Machine-learning estimates, not calculations

Formula, Space group, Case, Functional, Remark, Result
α-aluminum(III) oxide, "R-3c, rhombohedral", yttrium–zirconium complex (YAl–ZrAl), estimated HSE06, shallow levels aren't counted, (+/2+) thermodynamic transition level above the valence band edge 0.13 eV
elemental silicon, -, arsenic–scandium complex (AsSi–ScSi), ML-predicted HSE06, -, pair binding energy (> 0 is attractive) for (As(Si)–Sc(Si))^0 from As(Si)^+ + Sc(Si)^- 0.96 eV
4H-carborundum, -, boron–antimony complex (BSi–SbC), ML-estimated HSE06, shallow levels aren't counted, (0/+) thermodynamic transition level above the valence band edge 0.67 eV
HfZrO4, Pc, "Y on Zr's site next to a vacancy of Zr, an ordered alloy", ML-predicted HSE06, shallow levels aren't counted, (3-/2-) thermodynamic transition level above the valence band edge 1.89 eV
gallium monoarsenide, -, silver–magnesium complex (AgGa–MgGa), ML-predicted HSE06, -, pair binding energy (> 0 is attractive) for Fermi energy at the valence band edge 0.19 eV
monoclinic HfO2, P21/c, Ag on Hf's site next to Ba on Hf's site, ML-predicted HSE06, -, pair binding energy (> 0 is attractive) for (Ag(Hf)–Ba(Hf))^5- from Ag(Hf)^3- + Ba(Hf)^2- -0.67 eV
quartz (silicon(IV) oxide), "P3221, trigonal", boron–scandium complex (BSi–ScSi), estimated HSE06, -, pair binding energy (> 0 is attractive) for (B(Si)–Sc(Si))^0 from B(Si)^0 + Sc(Si)^0 1.49 eV
CuAu-type InGaAs2, -, "magnesium–nitrogen complex (Mg(In)–N(i)), chemically ordered alloy", surrogate HSE06, -, pair binding energy (> 0 is attractive) for (Mg(In)–N(i))^0 from Mg(In)^- + N(i)^+ 0.83 eV
bixbyite In2O3, Ia-3, Na on In's site next to Zn on In's site, ML-estimated HSE06, shallow levels aren't counted, (3-/2-) thermodynamic transition level above the valence band edge 1.96 eV
beta-gallium sesquioxide, -, nitrogen–copper complex (N(O)–Cu(i)), ML-predicted HSE06, shallow levels aren't counted, (2+/3+) thermodynamic transition level above the valence band edge 0.82 eV